Calculated results with some random noise added

wurtzite GaN (space group P63mc, #186), N(i)–As(N) complex
functional: approximate HSE06
transition level above valence band (+1/0): 1.39 eV

diamond cubic Si (space group Fd-3m, #227), N(Si) defect
functional: approximate HSE06
transition level above valence band (+1/0): 0.51 eV